Calculated results with some random noise added

- polar orthorhombic HfO2, magnesium on the hafnium site next to scandium on the hafnium site: approximate HSE06 (remark: the host may rearrange around Mg_Hf–Sc_Hf(+1); the host may rearrange around Mg_Hf(+1)) binding energy of the complex formed via Mg_Hf(+1) + Sc_Hf(0) → Mg_Hf–Sc_Hf(+1) 0.77 eV
- SnO [P4/nmm], diffusing He interstitials in the 0 charge state, tetragonal: approximate r2SCAN migration barrier (within the (0 0 1) plane) 1.13 eV
- bulk 2H-MoS2, Si_int [+2]: approximate r2SCAN rate-limiting migration barrier (within the (0 0 1) plane) 1.47 eV
- bixbyite Y2O3, C_O–V_O pair, q = 0: approximate HSE06 diffusion barrier (in all three dimensions) 2.53 eV
- diamond (C), substitutional B on the C sublattice paired with Sn at a C site: approximate HSE06 binding energy for B_C(-1) + Sn_C(0) + h⁺ → B_C–Sn_C(0) 1.92 eV
- germanium, +1 state of the interstitial Ag atom: approximate r2SCAN long-range migration barrier (in all three dimensions) 0.09 eV
- Si, K atom at an interstitial site in charge state +1, diamond-cubic: approximate HSE06 migration barrier (in all three dimensions) 1.11 eV
- cubic ZnSe, Li in place of one Zn atom next to a missing Zn atom: approximate HSE06 (remark: Li_Zn–v_Zn can rearrange into a lower defect) thermodynamic 0/-1 level above the valence band 0.02 eV
- HfZrO4 [Pc], one Ti atom in place of a host Hf atom and C at a site normally held by O on neighbouring sites, an ordered alloy: approximate HSE06 ε(+2/-2) measured down from the conduction band edge 2.8 eV
- InGaZnO4 [P2/m], Ga atom occupying a Zn site next to substitutional W on the In sublattice, an ordered alloy: approximate HSE06 neutral complex dissociation energy -0.24 eV
- sapphire (Al2O3), substitutional F on the O sublattice paired with a Ge atom occupying an Al site: approximate HSE06 (remark: some electrons of F_O–Ge_Al(-3) may be the host's own) complex binding energy, F_O(-1) + Ge_Al(-2) → F_O–Ge_Al(-3) 2.4 eV
- β-Ga2O3 [C2/m], Be atom occupying a Ga site paired with an O vacancy: approximate HSE06 binding energy (positive if they attract) (Be_Ga(-1) + v_O(0) → Be_Ga–v_O(-1)) -0.07 eV
- MgO [Fm-3m], migration of interstitial Ti, rock-salt, charge +4: approximate r2SCAN (remark: In r2SCAN another form that isn't compact lies up to 0.3 eV below the one that the barrier counts from) migration barrier (in all three dimensions) 2.82 eV
- rhombohedral LaAlO3, nearest-neighbor pair of substitutional nitrogen on the oxygen sublattice and a N_O substitution: approximate HSE06 depth of the +3/+2 level below the CBM 3.94 eV
- cubic GaP, 1NN complex of an interstitial H atom with O at a site normally held by P: approximate HSE06 binding energy (Fermi level at mid-gap) 1.83 eV
- hexagonal La2O3, oxygen vacancy beside substitutional nitrogen on the oxygen sublattice: approximate HSE06 (remark: a level of N_O–v_O may be missing) transition level above valence band (-2/-3) 4.96 eV
- orthorhombic Si2N2O, C on N's site next to a vacancy of O: approximate HSE06 transition level above valence band (-1/-2) 6.25 eV
- α-quartz SiO2, nearest-neighbour configuration of one Na atom in an interstitial position and C at a site normally held by O: approximate HSE06 0/-1 charge-state transition energy above the VBM 4.26 eV
- TaC, O in interstitial configuration, rock-salt: approximate r2SCAN migration barrier (in all three dimensions) 0.78 eV
- wurtzite GaN, Al on Ga's site next to F on N's site: approximate HSE06 transition level for +2/0 relative to the VBM 2.7 eV
- TiO2 [I41/amd], Cu migration by the interstitial mechanism, anatase, charge +1: approximate r2SCAN hopping barrier for long-range diffusion (in all three dimensions) 0.4 eV
- SiC [P63mc], migration of interstitial H, 4H, charge -1: approximate r2SCAN hopping barrier for long-range diffusion (within the (0 0 1) plane) 2.72 eV
- HfSiO4 [I41/amd], Al on Si's site next to interstitial H: approximate HSE06 binding energy (positive if they attract) (between neutral defects) 6.61 eV
- m-ZrO2, Mg_Zr substitution next to Nb replacing a Zr atom: approximate HSE06 binding energy for all-neutral constituents 2.51 eV
- bixbyite In2O3, Hf on the In sublattice and Mg on the In sublattice on neighbouring sites: approximate HSE06 transition level for +1/0 relative to the VBM 0.1 eV
- GeO2 [P42/mnm], W migration by the interstitial mechanism, rutile, charge +6: approximate r2SCAN (remark: r2SCAN's barrier changed by -0.87 eV from the smaller supercell to the larger, so it may not be converged in the cell's size; In r2SCAN a form with the displaced host atom further from the guest, or the host further rearranged, lies up to 0.9 eV below the lowest compact form) energy barrier for diffusion (excluding formation) (along [0 0 1]) 1.48 eV
- wurtzite AlN [P63mc], 1NN complex of the Zn-on-Al substitution with the Li_Al substitutional defect: approximate HSE06 distance of the +1/0 level below the conduction band 5.53 eV
- bulk hexagonal BN, O substituting for N paired with interstitial H: approximate HSE06 (remark: O_N–H_i(+2) is lower with its parts further apart) ε(+2/+1) above the valence band maximum 0 eV
- bixbyite Sc2O3, Zr substituting for Sc next to a vacant O site: approximate HSE06 -1/-2 level, VBM-referenced 5.1 eV
- SnO2 [P42/mnm], diffusing Mg interstitials [+2], rutile: approximate r2SCAN hopping barrier for long-range diffusion (along [0 0 1]) 0.17 eV
- SiGe, ordered as zinc blende (the real alloy is random), vacancy of Ge next to interstitial F: approximate HSE06 (remark: v_Ge–F_i(0) can rearrange into a lower defect; v_Ge–F_i can rearrange into a lower defect; v_Ge(0) can rearrange into a lower defect; F_i can rearrange into a lower defect) charge-neutral pair binding energy 2.87 eV